Surrogate-model predictions

When interstitial B diffusion in β-Ga$_{2}$O$_{3}$ [C2/m] (-1 charge state) is calculated with estimated r²SCAN, the migration barrier is 1.62 eV. When Nb migration by the interstitial mechanism in ZnTe [F-43m] (zinc-blende, charge +3) is calculated with ML-estimated r²SCAN, the migration barrier is 1.47 eV. We ran surrogate r²SCAN on vacancy-assisted diffusion of substitutional S on Se sites in zinc-blende ZnSe [F-43m] (-2 charge state) and found that its migration barrier is 2.49 eV. We ran surrogate HSE on vacancy-assisted diffusion of substitutional I on As sites in zinc-blende AlAs [F-43m] (+3 charge state) and found that its migration barrier is 2.61 eV.